ML-r2SCAN+D3 predicts that non-crystalline S70Ge15Te15 (remark: a learned potential made the glass) has a formation energy of -0.06 eV/atom.

ML-r2SCAN+D3 gives non-crystalline Se46Te26Sb16Si12 (remark: a learned potential made the glass) a formation energy of -0.16 eV/atom.

ML-r2SCAN+D3 predicts that non-crystalline Te77As8Sb8Ga7 (remark: a learned potential made the glass) has a formation energy of 0.02 eV/atom.

ML-r2SCAN+D3 predicts that non-crystalline Te59As29Si12 (remark: a learned potential made the glass) has a formation energy of 0.08 eV/atom.

ML-r2SCAN+D3 gives non-crystalline S48Te41Ge6Sb5 (remark: a learned potential made the glass) a formation energy of 0.01 eV/atom.

ML-r²SCAN predicts that non-crystalline Al2O3-Y2O3-Sc2O3-SiO2 (17 mol% Y2O3, 11.3 mol% Sc2O3 and 11.3 mol% SiO2, balance Al2O3) (remark: a learned potential made the glass) has a formation energy of -3.31 eV/atom.

ML-r2SCAN+D3 predicts that non-crystalline Te62As26Si12 (remark: a learned potential made the glass) has a formation energy of 0.08 eV/atom.

ML-r2SCAN+D3 predicts that amorphous Ge19Se49Te32 (remark: a learned potential made the glass) has a formation energy of -0.05 eV/atom.

ML-r²SCAN gives non-crystalline Ge0.64Sr0.36OxNy (N/(N+O) = 0.35) (remark: a learned potential made the glass) a formation energy of -1.88 eV/atom.

ML-r²SCAN gives non-crystalline Si0.46Sc0.44Ti0.1OxNy (N/(N+O) = 0.1) (remark: a learned potential made the glass) a formation energy of -3.05 eV/atom.

ML-r²SCAN predicts that non-crystalline Al0.62Si0.38OxNy (N/(N+O) = 0.15) (remark: a learned potential made the glass) has a formation energy of -2.71 eV/atom.

ML-r²SCAN gives non-crystalline MgO-doped GeO2 (20 mol% MgO) (remark: a learned potential made the glass) a formation energy of -2.23 eV/atom.

ML-r²SCAN predicts that non-crystalline La2O3-SrO-GeO2 (31.8 mol% GeO2 and 27.4 mol% La2O3, balance SrO) (remark: a learned potential made the glass) has a formation energy of -3.09 eV/atom.

ML-r²SCAN predicts that non-crystalline SiO2-Ta2O5-Sc2O3 (23 mol% Ta2O5 and 12.2 mol% Sc2O3, balance SiO2) (remark: a learned potential made the glass) has a formation energy of -3.05 eV/atom.

ML-r2SCAN+D3 predicts that amorphous Ga18As6Te70Se6 (remark: a learned potential made the glass) has a formation energy of -0.09 eV/atom.

ML-r²SCAN predicts that non-crystalline Ga0.78Al0.13Sc0.09O1.5 (remark: a learned potential made the glass) has a formation energy of -2.47 eV/atom.

ML-r²SCAN gives amorphous Si87La13 oxynitride with 18% N (remark: a learned potential made the glass) a formation energy of -2.62 eV/atom.

ML-r²SCAN predicts that amorphous Mg49Si43Al8 oxide (remark: a learned potential made the glass) has a formation energy of -2.94 eV/atom.

ML-r²SCAN gives non-crystalline Si0.74Y0.26OxNy (N/(N+O) = 0.07) (remark: a learned potential made the glass) a formation energy of -2.98 eV/atom.

ML-r²SCAN predicts that non-crystalline Si0.62Al0.29Y0.09OxNy (N/(N+O) = 0.24) (remark: a learned potential made the glass) has a formation energy of -2.53 eV/atom.

ML-r²SCAN predicts that non-crystalline Si0.53Y0.41Al0.06OxNy (N/(N+O) = 0.23) (remark: a learned potential made the glass) has a formation energy of -2.84 eV/atom.

ML-r²SCAN predicts that non-crystalline Ti0.69Si0.31OxNy (N/(N+O) = 0.2) (remark: a learned potential made the glass) has a formation energy of -2.50 eV/atom.

ML-r2SCAN+D3 predicts that non-crystalline Si47S28Ge25 (remark: a learned potential made the glass) has a formation energy of -0.24 eV/atom.

ML-r2SCAN+D3 predicts that non-crystalline S90Ga5As5 (remark: a learned potential made the glass) has a formation energy of -0.03 eV/atom.